# Learned estimates of DFT results

ML-r²SCAN+rVV10 with HSE06 band edges predicts that TaSi2(10-10) on KSnAs(10-10) (remark: this method failed a lab check) has an n-type SBH of 0.8 eV.

ML-r²SCAN with HSE06's shift gives a-Te59As22Sb19 (remark: a learned potential made the glass; this method failed a lab check) a predicted Tauc bandgap Eg of 0.6 eV.

ML-GGA-PBEsol gives the Zr5Si3C(11-20) surface in P63/mcm a workfunction of 4.4 eV.

ML-r²SCAN with hybrid band edges predicts that an a-Al0.5Sr0.5O1.5N0.17/Si stack (remark: a learned potential made the glass; this method failed a lab check) has a conduction band offset (Al0.5Sr0.5O1.5N0.17 relative to Si) of 1.5 eV.

ML-r²SCAN gives a-ZrO2 with a crystalline Zr3Ta overlayer (remark: a learned potential made the glass) a W_sep (unrelaxed) of 4.3 J m⁻².

ML-r²SCAN+rVV10 with HSE06 band edges predicts that monolayer SnO on TiS2 (remark: this method failed a lab check) has an n-type SBH of 3.2 eV.

ML-r²SCAN+rVV10 gives a-Si0.54N0.25H0.21 (2.610 g/cc) (remark: a learned potential made the glass) an energy of formation from the elements of -0.3 eV/atom.

ML-r²SCAN, from the Fermi surface predicts that Ti3InH2 in Ama2 has a ⟨ωp⟩ of 2.5 eV.

ML-r²SCAN predicts that NiAg5S8 in F-43m has an ωp of 2.5 eV.

an ML model of a learned potential gives a-Ge39Te34As27 a density of 5.2 g/cm³.

ML-r²SCAN gives Ca5LaPd6 in Cmmm an ωp of 3.9 eV.

ML-r²SCAN gives a-Hf0.96Al0.04O1.14N0.56 (remark: a learned potential made the glass) a static relative permittivity of 23.

ML-r²SCAN gives KCuPdS5 in P21/m a predicted bandgap of 1.2 eV.

ML-r²SCAN gives Ti4Nb3In in P4/mmm an ωp of 3.2 eV.

ML-r²SCAN+U predicts that BaFe2O4 in Cc (remark: without LO-TO splitting) has a top zone-centre optical mode of 763 cm-1.

ML-r²SCAN gives a neutral Nb-site vacancy (VNb) in PtNb3S6 in P6322 (niobium-rich environment) an E_form of 4.9 eV.